Estimated by a model fitted to DFT

[estimated HSE06] GaN, Ga vacancy next to an As substitutional on Ga: binding energy (positive if they attract) (Fermi level at the valence band's top) = 0.03 eV
[estimated HSE06] GaAs, F interstitial defect next to a Mg substitutional on Ga: binding energy (positive if they attract) (Fermi level at the valence band's top) = 0.72 eV
[ML-predicted HSE06] zinc-blende GaSb [F-43m], As on Ga's site next to Ta on Ga's site: binding energy (positive if they attract) (As_Ga(+1) + Ta_Ga(0) → As_Ga–Ta_Ga(+1)) = 0.09 eV
[ML-estimated HSE06] polar orthorhombic HfO2 [No. 29], Sc substitutional on Hf next to a N substitutional on O: binding energy (positive if they attract) (Fermi level at the conduction band's bottom) = -0.37 eV